Estimates from a network trained on simulations for materials that may not exist:

Q: What does ML-r²SCAN+U give for CuHBS3O12 (P-1)?
A: The hole effective mass is 14.0 mₑ.

Task: estimate the ML-HSE result for Ca7Mg14Bi2SbO36 (No. 8).
Answer: hole effective mass 8.2 mₑ

Q: What does ML-r²SCAN give for K2BaThO4 (No. 10)?
A: The hole effective mass is 2.20 mₑ.

Task: estimate the ML-r²SCAN+rVV10 result for TaIrSe4 (No. 8).
Answer: hole effective mass 1.02 mₑ

Q: What does ML-r²SCAN+rVV10 give for C7H12AgNO3S (No. 5)?
A: The hole effective mass is 4.4 mₑ.

Q: What does ML-r²SCAN+rVV10 give for ordered Rb0.5K0.5ZnAs (No. 164)?
A: The hole effective mass is 0.38 mₑ.

Q: What does ML-r²SCAN+rVV10 give for C4H6MnAs14 (No. 156)?
A: The hole effective mass is 2.18 mₑ.

Q: What does ML-r²SCAN give for RbSeO2F (No. 11)?
A: The hole effective mass is 2.47 mₑ.

Q: What does ML-r²SCAN+rVV10 give for ordered Ga2Te2.5S0.5 (No. 25)?
A: The hole effective mass is 0.59 mₑ.

Task: estimate the ML-r²SCAN+rVV10 result for K2HfTeSe2 (No. 63).
Answer: hole effective mass 0.56 mₑ

Task: estimate the ML-r²SCAN+rVV10 result for DySn2BiSe5 (No. 36).
Answer: hole effective mass 0.69 mₑ

Q: What does ML-r²SCAN give for AgNd(SO4)2 (P-1)?
A: The hole effective mass is 8.1 mₑ.

Q: What does ML-r²SCAN give for BaScTcN4 (No. 11)?
A: The hole effective mass is 3.00 mₑ.

Q: What does ML-r²SCAN+rVV10 give for Na2CeBr6 (No. 148)?
A: The hole effective mass is 4.3 mₑ.

Q: What does ML-r²SCAN+rVV10 give for TlRe3Se4Cl2 (No. 2)?
A: The hole effective mass is 2.37 mₑ.

Task: estimate the ML-r²SCAN+rVV10 result for C4H14Cl2O16Se6Zn2 (No. 14).
Answer: hole effective mass 6.5 mₑ

Q: What does ML-r²SCAN+rVV10 give for B2PbO5 (No. 15)?
A: The hole effective mass is 2.93 mₑ.

Task: estimate the ML-r²SCAN result for Gd5Bi3O12 (Im-3m).
Answer: hole effective mass 2.64 mₑ

Q: What does ML-r²SCAN+rVV10 give for C6H7N3O (No. 15)?
A: The hole effective mass is 5.8 mₑ.

Q: What does ML-r²SCAN give for Na3InP2 (Ibam)?
A: The hole effective mass is 1.04 mₑ.

Q: What does ML-r²SCAN give for Ba3Mg2Cu2Sb4 (No. 164)?
A: The hole effective mass is 0.287 mₑ.

Task: estimate the ML-r²SCAN+rVV10 result for C6H15PbO13V3 (No. 2).
Answer: hole effective mass 9.0 mₑ

Q: What does ML-r²SCAN+rVV10 give for ordered Sc2Si0.5Ge0.5Br2 (No. 5)?
A: The hole effective mass is 1.04 mₑ.

Task: estimate the ML-r²SCAN result for Ra2LiH12IrPt3 (No. 82).
Answer: hole effective mass 1.89 mₑ